Rough figures, taken from calculations and perturbed at random

{"formula": "monoclinic HfO2", "sg": "P21/c, monoclinic", "case": "complex of Mg incorporated on the Hf sublattice and C incorporated on the O sublattice (Mg_Hf–C_O)", "xc": "approximate DFT-HSE06", "transition level above valence band (+1/0) [eV]": 3.33}